Compound  Symmetry  Functional  Rms Fermi velocity [×10⁵ m/s]
monoclinic CaLaNi$_2$O$_6$  No. 11  ML-r²SCAN+U  3.90
MgSn4  Im-3m  ML-DFT (r2SCAN)  11.7
tetragonal CrRh$_2$Ni  No. 119  ML-DFT (r2SCAN)  2.87
monoclinic Zn$_{16}$Cu$_3$Sb$_9$Pd  No. 12  ML-DFT (r2SCAN)  5.31
cubic Ti$_7$YN$_2$  No. 225  ML-DFT (r2SCAN)  2.18
monoclinic La$_4$Sn$_5$Si$_2$  No. 10  ML-DFT (r2SCAN)  5.00
LaNi3ZnIn  P2/m  ML-DFT (r2SCAN)  4.24
rhombohedral Mn$_2$CuBe$_7$Al$_2$  No. 166  ML-DFT (r2SCAN)  3.79
Hf2InB2  C2/m  ML-DFT (r2SCAN)  5.55
monoclinic Sc$_2$Ir$_4$BiSb$_3$  No. 12  ML-DFT (r2SCAN)  3.75
CsCl-type NdCd  -  ML-DFT (r2SCAN)  4.13
V4Ge3Pd  P4/mmm  ML-DFT (r2SCAN)  2.53
monoclinic BaSrGe$_6$Au$_4$  No. 12  ML-DFT (r2SCAN)  5.76
Ga1 Nd1 Rh4  No. 189  ML-DFT (r2SCAN)  3.17
orthorhombic ScMnZr$_2$N$_4$  No. 63  ML-DFT (r2SCAN)  3.24
monoclinic Ba$_{12}$Ti$_3$V$_6$Ni  No. 12  ML-DFT (r2SCAN)  1.58